Tl2Ge(BO3)2 [R-3m] was studied in ML-r2SCAN+rVV10 shifted to the HSE06 gap, where its predicted absorption onset relative to the band gap equals 0.358 eV. Ag3TaS4 [Pnma] was studied in ML-r2SCAN shifted to the HSE06 gap, where its predicted absorption onset relative to the band gap equals 0.292 eV. Within ML-r2SCAN shifted to the HSE06 gap, Mg3Ti2SnGeO10 [P21/m] is found to have a predicted absorption onset relative to the band gap of 0.229 eV. Within ML-r2SCAN shifted to the HSE06 gap, Cs2SrTh2Mo6O24 [P-1] is found to have a predicted absorption onset relative to the band gap of 0.048 eV. Within ML-r2SCAN+rVV10 shifted to the HSE06 gap, K3AlTe3 [P21/c] is found to have a predicted absorption onset relative to the band gap of 0.180 eV. Within ML-r2SCAN shifted to the HSE06 gap, Ca2LaTaO6 [C2/m] is found to have a predicted absorption onset relative to the band gap of 0.445 eV. Within ML-r2SCAN shifted to the HSE06 gap, WN2 [R-3] is found to have a predicted absorption onset relative to the band gap of 0.117 eV. K2SeBr6 [P-3m1] was studied in ML-r2SCAN shifted to the HSE06 gap, where its predicted absorption onset relative to the band gap equals 0.248 eV. Within ML-r2SCAN shifted to the HSE06 gap, Gd2NCl3 [Ibam] is found to have a predicted absorption onset relative to the band gap of 0.145 eV. Within ML-r2SCAN+rVV10 shifted to the HSE06 gap, Ca2InCl5 [P21/c] is found to have a predicted absorption onset relative to the band gap of 0.114 eV. ScGa6As3O18 [P-1] was studied in ML-r2SCAN shifted to the HSE06 gap, where its predicted absorption onset relative to the band gap equals 0.292 eV. K3Bi2Br6Cl3 [P-3m1] was studied in ML-r2SCAN+rVV10 shifted to the HSE06 gap, where its predicted absorption onset relative to the band gap equals 0.217 eV. NiOF4 [P212121] was studied in ML-r2SCAN+rVV10 shifted to the HSE06 gap, where its predicted absorption onset relative to the band gap equals 0.034 eV. Within ML-r2SCAN+U+rVV10 shifted to the HSE06 gap, CsTiSnCl6 [C2] is found to have a predicted absorption onset relative to the band gap of 0.114 eV. Within ML-r2SCAN+rVV10 shifted to the HSE06 gap, ZnMnIn4Te8 [C2] is found to have a predicted absorption onset relative to the band gap of 0.113 eV. Rb2LaS3 [C2/m] was studied in ML-r2SCAN+rVV10 shifted to the HSE06 gap, where its predicted absorption onset relative to the band gap equals 0.180 eV.